Approximate values: calculated results with some random noise added.

The approximate r²SCAN value of the migration barrier ΔE_m in all three dimensions (upper limit) for S migration by the interstitial mechanism in SiC (P63mc, 4H, charge 0) is about 1.32 eV.
The short answer is that the approximate HSE barrier to long-range migration in three dimensions for diffusion of gallium-site beryllium via gallium vacancies in gallium(III) antimonide (net charge -4) (remark: The guest and the vacancy have formal charges of one sign, so they may repel, and be kept together only by the definition) is about 2.6 eV.
For Si on Hf's site next to a vacancy of Hf in HfSiO4 (I41/amd) (remark: the host may rearrange around Si_Hf–v_Hf(+2); the host may rearrange around Si_Hf–v_Hf(+1)), we find the approximate r²SCAN transition level ε(+1/+2) measured from the VBM to be 0.26 eV.
Approximate r2SCAN+rVV10 with HSE06 band edges puts the ΔE_v (MoSe2 relative to MgAl2S4) for a vertical MgAl2S4/MoSe2 heterostructure of monolayers (remark: this method failed a lab check: barrier for holes) at about 0.80 eV.
The approximate HSE data give the segregation energy E_seg from the GaAs interior for the Te-on-As substitutional defect at the interface of AlAs on (001)-oriented GaAs (1.56 × 10¹⁴ atoms per square centimeter) as about 0.03 eV.
Evaluating the barrier to long-range migration in three dimensions for diffusion of magnesium-site lithium via magnesium vacancies in magnesium monoxide (triply negative) (remark: The guest and the vacancy have formal charges of one sign, so they may repel, and be kept together only by the definition) with approximate r²SCAN gives about 1.18 eV.
Question: For diffusion of gold-site platinum via gold vacancies in gold, what is the vacancy formation energy in approximate r²SCAN? Answer: 0.93 eV.
When the Si/Si0.75Ge0.25(001) heterostructure with B replacing an interfacial Ge or Si atom (1.66 × 10¹⁴ atoms per square centimeter) (remark: the alloy is an ordered stand-in) is treated with approximate r²SCAN, the segregation energy E_seg from the Si0.75Ge0.25 interior is about 0.05 eV.
Method: approximate r²SCAN; property: work of adhesion W_ad for rigid separation; structure: the interface between Ta3Nb and Al2O3 (remark: a learned potential made the glass); value: 3.02 J m-2.
Entry for ZrO2(111) (baddeleyite structure) with a Rh(111) overlayer: approximate r2SCAN+rVV10 with HSE06 band edges electron barrier height = 2.05 eV.
The partitioning energy (bulk In0.5Al0.5As minus bulk In0.5Ga0.5As) obtained with approximate r²SCAN for Fe substituting for Al, Ga or In at the In0.5Al0.5As/In0.5Ga0.5As(001) interface (1.44 × 10¹⁴ atoms per square centimeter) is about 0.1 eV.
